ML estimates for possibly hypothetical materials:

| formula | space group | method | result |
|---|---|---|---|
| Li3VSe4 | P-43m | ML-r2SCAN+rVV10 and r2SCAN | highest transverse thin-film piezoelectric coefficient e31,f 0.17 C/m² |
| Cl₂H₈N₆O₄Pb₂ | P2₁/c | ML-r2SCAN+rVV10 | energy of the next conduction band above the lowest one 0.1 eV |
| Ag2HgSiSSe3 | I4/mmm | ML-r2SCAN+rVV10 | estimated volume deformation potential of the minimum direct band gap -2.0 eV |
| Co₂PdTe₆ | P3̄1m | ML-r2SCAN+rVV10 | total solar absorptance of an opaque surface 40 % |